Machine-learning estimates, not calculations

When Fm-3m Ir(111) on Pm-3m Fe4N(111) is calculated with ML-r²SCAN+rVV10, the work of separation W$_{sep}$ is 6.39 J/m^2. When trigonal NiTe$_{2}$(0001) on top of fcc Au(100) is calculated with ML-r²SCAN+rVV10, the work of separation W$_{sep}$ is 1.33 J/m^2. We ran ML-r²SCAN+rVV10 on bcc V(100) on top of AlB2-type YSi$_{2}$(10$\bar{1}$1) and found that its work of separation W$_{sep}$ is 3.4 J/m^2. We ran ML-r²SCAN+rVV10 on rhombohedral BiI$_{3}$(01$\bar{1}$2) on top of rhombohedral NaLuS$_{2}$(10$\bar{1}$4) and found that its work of separation W$_{sep}$ is 0.44 J/m^2.